Machine-learning estimates, not calculations

compound & functional & remark & ideal work of separation [J/m²] \\
\hline
cubic NiAl(110)/cubic InSb(110) & ML-r²SCAN+rVV10 & this method failed a lab check: work of separation & 1.31 \\
cubic LaPd3(110)/hexagonal WSe2(0001) & ML-r²SCAN+rVV10 & this method failed a lab check: work of separation & 1.19 \\
tetragonal Cu2HgGeS4(110)/cubic Si(100) & ML-r²SCAN+rVV10 & - & 1.53 \\
hexagonal Ti(10-10)/cubic LaMg(111) & ML-r²SCAN+rVV10 & - & 2.69 \\
cubic TiIr3(110)/TiSi2(021) [Cmcm] & ML-r²SCAN+rVV10 & - & 5.32 \\
cubic HoTl(110)/rhombohedral Zr3O(10-11) & ML-r²SCAN+rVV10 & - & 2.63 \\
tetragonal V5Si3(101)/tetragonal W5Si3(101) & ML-r²SCAN+rVV10 & - & 5.04 \\
L12 CuAu3(110)/hexagonal Ru(0001) & ML-r²SCAN+rVV10 & - & 3.25 \\
Pb(111) deposited on Ca-terminated orthorhombic perovskite-type CaSnO3(010) & ML-r²SCAN+rVV10 & this method failed a lab check: a work of adhesion's change between two substrates & 0.53 \\
rhombohedral Pt3Te4(0001)/cubic LaZn(111) & ML-r²SCAN+rVV10 & - & 1.54 \\
bcc Mo(110)/B2 HoRh(110) & ML-r²SCAN+rVV10 & - & 3.54 \\
Pnnm Zr2Se(100) on Pm-3m Sr3SnO(110) & ML-r²SCAN+rVV10 & - & 0.81 \\